Estimated by a model fitted to DFT

alpha-Al2O3, Zr_Al-Mn_Al complex; estimated HSE06 (remark: shallow levels aren't counted); double donor level (+2/+1) below E_c 6.39 eV
α-quartz GeO2, migration of the vanadium interstitial, net charge 0; estimated HSE06; migration barrier 0.67 eV
cubic GaAs, O_i-Ge_Ga complex; estimated HSE06; association energy (neutral defects, energy released on pairing) 0.08 eV
ordered Hf0.5Zr0.5O2 (No. 7), Sc_Hf-Cd_Hf complex, ordered alloy phase; ML-HSE06; association energy (Fermi level in the middle of the gap, energy released on pairing) -0.24 eV
rutile TiO2, F_O-As_Ti complex; ML-predicted HSE06; association energy (neutral defects, energy released on pairing) 0.63 eV
zinc-blende InP, vanadium interstitial defect paired with a S atom occupying a P lattice site; surrogate HSE06 (remark: shallow levels aren't counted); triple donor level (+3/+2) above E_v 0.26 eV
C (Fd-3m), O on C's site next to interstitial K; surrogate HSE06 (remark: shallow levels aren't counted); acceptor level (0/-1) above E_v 3.48 eV
diamond cubic Si, Na_i-Se_Si complex; ML-HSE06; association energy ((Se_Si-Na_i) (q = +2) from Se_Si (q = +1) + Na_i (q = +1), energy released on pairing) -0.21 eV
tetragonal SrTiO3 (No. 140), Sb_Ti-B_Sr complex; ML-predicted HSE06 (remark: shallow levels aren't counted); triple donor level (+3/+2) below E_c 3.04 eV
beta-Si3N4 (P63/m), Sn on Si's site next to Ti on Si's site; estimated HSE06; association energy ((Sn_Si-Ti_Si) (q = -3) from Sn_Si (q = -2) + Ti_Si (q = -1), energy released on pairing) -0.58 eV
alpha-quartz SiO2, Cu_i-As_Si complex; estimated HSE06; association energy (neutral defects, energy released on pairing) 4.34 eV
hexagonal La2O3 (No. 164), La_i-K_La complex; estimated HSE06; association energy ((K_La-La_i) (q = +1) from K_La (q = -2) + La_i (q = +3), energy released on pairing) 1.38 eV
ZnS (F-43m), Ta migration by the interstitial mechanism, zinc-blende, charge +2; ML-predicted r2SCAN; migration barrier 1.11 eV
m-HfO2, Ni_i-Y_Hf complex; ML-HSE06; association energy (Fermi level at the conduction band minimum, energy released on pairing) -0.09 eV
rutile SnO2 (P42/mnm), Nb on Sn's site next to Zr on Sn's site; surrogate HSE06; association energy ((Nb_Sn-Zr_Sn) (q = +1) from Nb_Sn (q = +1) + Zr_Sn (q = 0), energy released on pairing) 0.17 eV
hafnon (HfSiO4), N_i-Br_O complex; surrogate HSE06 (remark: shallow levels aren't counted); triple donor level (+3/+2) above E_v 1.3 eV
2H-MoS2 (No. 194), v_S-Br_S complex; ML-HSE06 (remark: shallow levels aren't counted); acceptor level (0/-1) below E_c 0.39 eV
Ga1 In1 O4 Zn1 (No. 10), Mn_In-Ag_In complex, ordered alloy phase; surrogate HSE06; association energy ((Ag_In-Mn_In) (q = -2) from Ag_In (q = -2) + Mn_In (q = 0), energy released on pairing) 0.06 eV
N2 O1 Si2 (No. 36), Cl_N-Al_Si complex; ML-HSE06; association energy ((Al_Si-Cl_N) (q = +1) from Al_Si (q = -1) + Cl_N (q = +2), energy released on pairing) 2.15 eV
cubic Sc2O3 (Ia-3), Y on Sc's site next to interstitial K; surrogate HSE06 (remark: shallow levels aren't counted); transition level (+1/-1) above E_v 5.27 eV
zinc-blende Si0.5Ge0.5 (No. 216), K_i-B_Si complex, ordered alloy phase; surrogate HSE06; association energy (neutral defects, energy released on pairing) 1.46 eV
zinc-blende CdTe (F-43m), Mg on Cd's site next to interstitial H; ML-predicted HSE06 (remark: shallow levels aren't counted); transition level (+1/-1) above E_v 1.36 eV
cubic Y2O3 (Ia-3), Be on Y's site next to C on Y's site; ML-predicted HSE06 (remark: shallow levels aren't counted); triple donor level (+3/+2) above E_v 0.32 eV
BN (F-43m), C on N's site next to Cl on N's site; estimated HSE06; association energy (neutral defects, energy released on pairing) 4.95 eV
4H-SiC (P63mc), Ba on C's site next to Si on C's site; estimated HSE06; association energy (Fermi level at the conduction band minimum, energy released on pairing) 0.14 eV
wurtzite GaN, vanadium interstitial defect paired with a missing N atom; surrogate HSE06; association energy ((v_N-vanadium_i) (q = +1) from v_N (q = +1) + vanadium_i (q = 0), energy released on pairing) 2.1 eV
CaF2 (Fm-3m), K on Ca's site next to a vacancy of F; ML-predicted HSE06; association energy ((K_Ca-v_F) (q = 0) from K_Ca (q = -1) + v_F (q = +1), energy released on pairing) 0.89 eV
bixbyite In2O3 (Ia-3), Mn on In's site next to N on O's site; ML-estimated HSE06 (remark: shallow levels aren't counted); transition level (+5/+4) below E_c 2.06 eV
zinc-blende BAs, migration of the Ba interstitial, doubly positive; ML-estimated r2SCAN; migration barrier 1.77 eV
beta-Ga2O3 (C2/m), vacancy of O next to interstitial N; ML-predicted HSE06 (remark: shallow levels aren't counted); transition level (+3/+1) above E_v 1.16 eV
m-ZrO2, Mn_i-Be_Zr complex; ML-estimated HSE06; association energy ((Be_Zr-Mn_i) (q = 0) from Be_Zr (q = -2) + Mn_i (q = +2), energy released on pairing) 2.41 eV
rhombohedral LaAlO3, migration of the vanadium interstitial, net charge +5; surrogate r2SCAN; migration barrier 2.46 eV